Estimated by a model fitted to DFT

When PrN(100) (Fm-3m) on LaAlO$_3$(01-12) (R-3c) is calculated with estimated r²SCAN+rVV10, the work of separation is 1.33 J/m². When ZrTe(10-11) (P-6m2) on BaH$_2$(001) (Pnma) is calculated with estimated r²SCAN+rVV10 (remark: this method failed a lab check: work of separation), the work of separation is 1.3 J/m². We ran estimated r²SCAN+rVV10 on I4/mmm MoSi2(001) on Fm-3m LiBr(100) (remark: this method failed a lab check: work of separation) and found that its work of separation is 0.34 J/m². We ran estimated r²SCAN+rVV10 on Pb(111) on Sr-terminated SrMoO$_3$(001) (cubic perovskite type) (remark: this method has passed no lab check, and failed one on pairs that react) and found that its work of separation is 0.73 J/m². We ran estimated r²SCAN+rVV10 on Nb$_3$B$_4$(001) (Immm) on ScAl$_3$(100) (Pm-3m) and found that its work of separation is 3.45 J/m². When Cu(111) (Fm-3m) on Nb$_4$N$_5$(001) (I4/m) is calculated with estimated r²SCAN+rVV10, the work of separation is 1.83 J/m². When Pnma Cr3C2(001) on Pnma PtSi(101) is calculated with estimated r²SCAN+rVV10, the work of separation is 3.62 J/m². When Pm-3m TmTl(111) on Fd-3m NdMg2(111) is calculated with estimated r²SCAN+rVV10, the work of separation is 1.92 J/m². We ran estimated r²SCAN+rVV10 on R-3m KHoS2(10-14) on F-43m InAs(110) and found that its work of separation is 0.5 J/m². We ran estimated r²SCAN+rVV10 on CuZn(110) on Ti-terminated Ti$_5$Si$_3$(10−11) (Mn5Si3 type) (remark: this method has passed no lab check, and failed one on pairs that react) and found that its work of separation is 3.08 J/m². We ran estimated r²SCAN+rVV10 on LaS(100) (Fm-3m) on ThSe(100) (Fm-3m) and found that its work of separation is 1.51 J/m². When NiSi$_2$(110) (Fm-3m) on ScNiBi(110) (F-43m) is calculated with estimated r²SCAN+rVV10 (remark: this method failed a lab check: work of separation), the work of separation is 2 J/m².